Surrogate-model predictions for possibly hypothetical materials (not calculations).

ML-DFT (r2SCAN) run on Hf4C3Br2 in P-3m1, no. 164 finished: predicted energy band gap = 0.0 eV
ML-r2SCAN+rVV10 run on LiMo3Te3 in P-3, no. 147 finished: predicted energy band gap = 0.0 eV